crystal	space group	functional	optical birefringence (λ → ∞)
Gd2GeO4Se	Pbcm	ML-r²SCAN shifted to the HSE06 gap	0.040
PaSn12H12NO8F	P21	ML-r²SCAN+rVV10 shifted to the HSE06 gap	0.073
ordered MgTe0.5Se0.5	P-6m2	ML-r²SCAN+rVV10 shifted to the HSE06 gap	0.0223
KCrO2(SeO3)Cl	C2/c	ML-r²SCAN shifted to the HSE06 gap	0.129
Na6Se2S	I41/amd	ML-r²SCAN+rVV10 shifted to the HSE06 gap	0.0027
C7H8O2W	P21/c	ML-r²SCAN+rVV10 shifted to the HSE06 gap	0.118
Al2Ge2O7	P-1	ML-r²SCAN shifted to the HSE06 gap	0.033
RbLiAl2Br8	R-3	ML-r²SCAN+rVV10 shifted to the HSE06 gap	0.0054